Learned estimates of DFT results for materials that may not exist (not simulated directly).

Task: estimate the ML-r2SCAN result for Mn6Nb10Al3N19 (P31m).
Answer: energy of cohesion 6.0 eV per atom